Machine-learning estimates, not calculations

estimated r2SCAN+rVV10 gives the cubic ScAl3(111)/trigonal Nd2O3(0001) interface (remark: this method failed a lab check: work of separation) a W_sep of 1.18 J/m².
estimated r2SCAN+rVV10 gives the orthorhombic HfSi(110)/hexagonal TaSi2(10-10) interface a W_sep of 3.52 J/m².